# ML estimates for known or invented materials (not simulated directly)

When olivine-type YNaGeO4 is calculated with ML-r2SCAN shifted to the HSE06 gap, the 589 nm absorption coefficient due to k-conserving transitions is 0.0 per μm.
When C4H5CdClN2O3 in P21/c is calculated with ML-r2SCAN+rVV10 shifted to the HSE06 gap, the 589 nm absorption coefficient due to k-conserving transitions is 0.0 per μm.
We ran ML-r2SCAN shifted to the HSE06 gap on InTl2Na3O6 in C2/m and found that its 589 nm absorption coefficient due to k-conserving transitions is 0.0 per μm.
We ran ML-r2SCAN+rVV10 shifted to the HSE06 gap on Ge2SnCl8 in C2/m and found that its 589 nm absorption coefficient due to k-conserving transitions is 0.0 per μm.
We ran ML-r2SCAN shifted to the HSE06 gap on Zr2BeMgN4 in Cmcm and found that its 589 nm absorption coefficient due to k-conserving transitions is 0.2 per μm.
When ClN2 in P21/c is calculated with ML-r2SCAN+rVV10 shifted to the HSE06 gap, the 589 nm absorption coefficient due to k-conserving transitions is 0.0 per μm.
We ran ML-r2SCAN shifted to the HSE06 gap on SnSr2O3F2 in Pnma and found that its 589 nm absorption coefficient due to k-conserving transitions is 0.0 per μm.
When Nb2TbSbO9 in C2/c is calculated with ML-r2SCAN shifted to the HSE06 gap, the 589 nm absorption coefficient due to k-conserving transitions is 0.0 per μm.
When Na3TiTe3Au3Se2 in Pnma is calculated with ML-r2SCAN+rVV10 shifted to the HSE06 gap, the 589 nm absorption coefficient due to k-conserving transitions is 11.2 per μm.
When MgBa4Cl10 in R-3m is calculated with ML-r2SCAN+rVV10 shifted to the HSE06 gap, the 589 nm absorption coefficient due to k-conserving transitions is 0.0 per μm.
We ran ML-r2SCAN shifted to the HSE06 gap on W2BiLaO9 in Pnma and found that its 589 nm absorption coefficient due to k-conserving transitions is 0.0 per μm.
We ran ML-r2SCAN+U shifted to the HSE06 gap on Bi4CoCs3O14 in P1 and found that its 589 nm absorption coefficient due to k-conserving transitions is 1.5 per μm.
When TiGa5Dy3O14 in P321 is calculated with ML-r2SCAN shifted to the HSE06 gap, the 589 nm absorption coefficient due to k-conserving transitions is 0.0 per μm.
When RaTcF5 in P4/mmm is calculated with ML-r2SCAN shifted to the HSE06 gap, the 589 nm absorption coefficient due to k-conserving transitions is 0.0 per μm.
When Tb(NO3)(SeO3) in C2/c is calculated with ML-r2SCAN+rVV10 shifted to the HSE06 gap, the 589 nm absorption coefficient due to k-conserving transitions is 0.0 per μm.
We ran ML-r2SCAN+rVV10 shifted to the HSE06 gap on Cd2CaSe2S in Cmc21 and found that its 589 nm absorption coefficient due to k-conserving transitions is 0.0 per μm.
We ran ML-r2SCAN shifted to the HSE06 gap on Os2NaKF16 in P21 and found that its 589 nm absorption coefficient due to k-conserving transitions is 0.1 per μm.
We ran ML-r2SCAN+rVV10 shifted to the HSE06 gap on PuMgCl6 in C2/m and found that its 589 nm absorption coefficient due to k-conserving transitions is 0.0 per μm.
We ran ML-r2SCAN shifted to the HSE06 gap on Sr3Se2O9 in P63/mmc and found that its 589 nm absorption coefficient due to k-conserving transitions is 0.0 per μm.
We ran ML-r2SCAN shifted to the HSE06 gap on Y4BaSi5O17 in P21/m and found that its 589 nm absorption coefficient due to k-conserving transitions is 0.0 per μm.
We ran ML-r2SCAN shifted to the HSE06 gap on KSeO3F in P-3m1 and found that its 589 nm absorption coefficient due to k-conserving transitions is 0.0 per μm.
When Fe5Co2O2(PO4)4 in C2 is calculated with ML-r2SCAN+U shifted to the HSE06 gap, the 589 nm absorption coefficient due to k-conserving transitions is 0.3 per μm.
When In2PbCl8 in C2/m is calculated with ML-r2SCAN+rVV10 shifted to the HSE06 gap, the 589 nm absorption coefficient due to k-conserving transitions is 0.0 per μm.
We ran ML-r2SCAN+U shifted to the HSE06 gap on SrLiF3 in Pnma and found that its 589 nm absorption coefficient due to k-conserving transitions is 0.0 per μm.
When NaBiSe2O8 in P21/m is calculated with ML-r2SCAN shifted to the HSE06 gap + SOC, the 589 nm absorption coefficient due to k-conserving transitions is 0.0 per μm.
When TiLiOF3 in Pc is calculated with ML-r2SCAN shifted to the HSE06 gap, the 589 nm absorption coefficient due to k-conserving transitions is 0.0 per μm.
We ran ML-r2SCAN+rVV10 shifted to the HSE06 gap on C15H12N2OTe in P-1 and found that its 589 nm absorption coefficient due to k-conserving transitions is 0.4 per μm.
When C16H22N4NiO10Se2 in P-1 is calculated with ML-r2SCAN+rVV10 shifted to the HSE06 gap, the 589 nm absorption coefficient due to k-conserving transitions is 0.0 per μm.
When ScPtPdFeO6 in P41 is calculated with ML-r2SCAN shifted to the HSE06 gap, the 589 nm absorption coefficient due to k-conserving transitions is 0.5 per μm.
When RhBr2Cl in Amm2 is calculated with ML-r2SCAN+rVV10 shifted to the HSE06 gap, the 589 nm absorption coefficient due to k-conserving transitions is 0.0 per μm.
When VThO4I in C2/m is calculated with ML-r2SCAN shifted to the HSE06 gap, the 589 nm absorption coefficient due to k-conserving transitions is 0.1 per μm.
When CdSbF5 in P21/c is calculated with ML-r2SCAN shifted to the HSE06 gap, the 589 nm absorption coefficient due to k-conserving transitions is 0.0 per μm.